ML-r2SCAN with HSE06's shift gives a-SbTeS (atomic ratio Sb:Te:S = 25:55:20) (remark: a learned potential made the glass; this method failed a lab check) an estimated Tauc gap energy ET of 0.7 eV.

ML-r2SCAN with HSE06's shift predicts that a-Y–Hf–Si–La–O (28.4 at.% Y, 4.2 at.% Hf, 3.8 at.% Si, 1.9 at.% La and 61.6 at.% O) (remark: a learned potential made the glass; this method failed a lab check) has an estimated Tauc gap energy ET of 5.5 eV.

ML-r2SCAN with HSE06's shift gives a-Hf–Al–W–O (24.2 at.% Hf, 8.2 at.% Al, 1.7 at.% W and 65.9 at.% O) (remark: a learned potential made the glass; this method failed a lab check) an estimated Tauc gap energy ET of 4.6 eV.

ML-r2SCAN with HSE06's shift predicts that a-Al–P–Y–O (14 at.% Al, 12.6 at.% P, 8.4 at.% Y and 65 at.% O) (remark: a learned potential made the glass; this method failed a lab check) has an estimated Tauc gap energy ET of 6.7 eV.

ML-r2SCAN with HSE06's shift predicts that amorphous As46Sb3Te51 (remark: a learned potential made the glass; this method failed a lab check) has an estimated Tauc gap energy ET of 0.7 eV.

ML-r2SCAN with HSE06's shift gives a-SiTeSe (atomic ratio Si:Te:Se = 42:26:32) (remark: a learned potential made the glass; this method failed a lab check) an estimated Tauc gap energy ET of 1.7 eV.

ML-r2SCAN with HSE06's shift predicts that a-Zr–Y–B–Ti–O (14.9 at.% Zr, 12.8 at.% Y, 5.8 at.% B, 2.9 at.% Ti and 63.6 at.% O) (remark: a learned potential made the glass; this method failed a lab check) has an estimated Tauc gap energy ET of 4.6 eV.

ML-r2SCAN with HSE06's shift gives a-In–Mg–O (36.4 at.% In, 4.5 at.% Mg and 59.1 at.% O) (remark: a learned potential made the glass; this method failed a lab check) an estimated Tauc gap energy ET of 2.0 eV.

ML-r2SCAN with HSE06's shift predicts that a-SiSbTeSe (atomic ratio Si:Sb:Te:Se = 27:27:35:11) (remark: a learned potential made the glass; this method failed a lab check) has an estimated Tauc gap energy ET of 0.9 eV.

ML-r2SCAN with HSE06's shift gives amorphous Sb23Si24Ge7Se46 (remark: a learned potential made the glass; this method failed a lab check) an estimated Tauc gap energy ET of 1.1 eV.

ML-r2SCAN with HSE06's shift gives a-Zr–Ta–O (24.7 at.% Zr, 7.4 at.% Ta and 67.9 at.% O) (remark: a learned potential made the glass; this method failed a lab check) an estimated Tauc gap energy ET of 4.9 eV.

ML-r2SCAN with HSE06's shift gives a-SiSbTeS (atomic ratio Si:Sb:Te:S = 9:5:57:29) (remark: a learned potential made the glass; this method failed a lab check) an estimated Tauc gap energy ET of 0.7 eV.

ML-r2SCAN with HSE06's shift gives a-GeTeSeS (atomic ratio Ge:Te:Se:S = 18:12:35:35) (remark: a learned potential made the glass; this method failed a lab check) an estimated Tauc gap energy ET of 1.6 eV.

ML-r2SCAN with HSE06's shift predicts that a-Si–La–O–N (29 at.% Si, 7.2 at.% La, 53.6 at.% O and 10.2 at.% N) (remark: a learned potential made the glass; this method failed a lab check) has an estimated Tauc gap energy ET of 5.6 eV.

ML-r2SCAN with HSE06's shift predicts that a-Hf–Zr–Ti–O (26.3 at.% Hf, 5 at.% Zr, 2 at.% Ti and 66.7 at.% O) (remark: a learned potential made the glass; this method failed a lab check) has an estimated Tauc gap energy ET of 4.6 eV.

ML-r2SCAN with HSE06's shift predicts that a-Ta–Ge–O (20.4 at.% Ta, 9.6 at.% Ge and 70.1 at.% O) (remark: a learned potential made the glass; this method failed a lab check) has an estimated Tauc gap energy ET of 4.9 eV.

ML-r2SCAN with HSE06's shift predicts that amorphous B80Na12Cu8 oxide (remark: a learned potential made the glass; this method failed a lab check) has an estimated Tauc gap energy ET of 5.3 eV.

ML-r2SCAN with HSE06's shift gives a-Zr–Si–Ti–O (19 at.% Zr, 11.7 at.% Si, 2.7 at.% Ti and 66.7 at.% O) (remark: a learned potential made the glass; this method failed a lab check) an estimated Tauc gap energy ET of 4.7 eV.

ML-r2SCAN with HSE06's shift predicts that a-AsSbSeS (atomic ratio As:Sb:Se:S = 16:54:21:9) (remark: a learned potential made the glass; this method failed a lab check) has an estimated Tauc gap energy ET of 0.4 eV.

ML-r2SCAN with HSE06's shift predicts that a-Si–Ca–La–O–N (24.5 at.% Si, 11.2 at.% Ca, 8.9 at.% La, 18.8 at.% O and 36.5 at.% N) (remark: a learned potential made the glass; this method failed a lab check) has an estimated Tauc gap energy ET of 4.0 eV.

ML-r2SCAN with HSE06's shift gives a-Al–Hf–Zr–O (13.5 at.% Al, 13.2 at.% Hf, 8.9 at.% Zr and 64.4 at.% O) (remark: a learned potential made the glass; this method failed a lab check) an estimated Tauc gap energy ET of 5.4 eV.

ML-r2SCAN with HSE06's shift gives a-Al–Hf–Y–O–N (17.5 at.% Al, 14 at.% Hf, 7.4 at.% Y, 53.2 at.% O and 8 at.% N) (remark: a learned potential made the glass; this method failed a lab check) an estimated Tauc gap energy ET of 4.5 eV.

ML-r2SCAN with HSE06's shift gives a-GaNiSe (atomic ratio Ga:Ni:Se = 8:8:84) (remark: a learned potential made the glass; this method failed a lab check) an estimated Tauc gap energy ET of 1.3 eV.

ML-r2SCAN with HSE06's shift gives a-Ta–Bi–Ti–Ba–O (20.3 at.% Ta, 7 at.% Bi, 2.5 at.% Ti, 1.9 at.% Ba and 68.3 at.% O) (remark: a learned potential made the glass; this method failed a lab check) an estimated Tauc gap energy ET of 4.3 eV.